Zr3NiSi3 (C2/m), (20-1) surface
functional: ML-RPBE
E_ads(N) from RPBE: -1.11 eV

CuNi3 (Pmm2), (112) facet
functional: an ML model of the study of adsorption in HSE06+D4 (starting from r2SCAN's structures)
adsorption energy of hydrogen from HSE06 with the D4 dispersion correction: -0.78 eV

GdMg5Pt (Cmcm), (130) facet
functional: an ML model of the study of adsorption in HSE06+D4 (starting from r2SCAN's structures)
adsorption energy E_ads of OH calculated using HSE06 with the D4 dispersion correction: -2.13 eV

Au5CrOsP4Ru3 (Cm), (20-1) facet
functional: ML-RPBE
*CO adsorption energy ΔE from RPBE: -1.44 eV

Fe3N7 (C2/m), (010) surface
functional: ML-RPBE
E_ads(N) from RPBE: 1.47 eV

Cu3Pd3Ti2 (R32), (10-10) facet
functional: ML-RPBE
E_ads(N) from RPBE: -1.24 eV

B2HfMn4 (Cmmm), (131) facet
functional: ML-r2SCAN meta-GGA
r²SCAN ΔE_ads(O): -2.15 eV

AgCo3Ir4 (P4/mmm), (112) facet
functional: ML-RPBE
*OH adsorption energy ΔE from RPBE: 0.22 eV

AuPd (P63/mmc), (10-10) facet
functional: an ML model of the study of adsorption in HSE06+D4 (starting from r2SCAN's structures)
adsorption energy of oxygen from HSE06 with the D4 dispersion correction: 2.25 eV

CuNiO4V (Cmcm), (010) facet
functional: ML-RPBE
*OH adsorption energy ΔE from RPBE: 0.83 eV

CoNiTa (Pnma), (210) facet
functional: an ML model of the study of adsorption in HSE06+D4 (starting from r2SCAN's structures)
adsorption energy of fluorine from HSE06 with the D4 dispersion correction: -1.81 eV

Fe2MnSi (P42/mmc), (001) facet
functional: ML-r2SCAN meta-GGA
r²SCAN ΔE_ads(O): -1.06 eV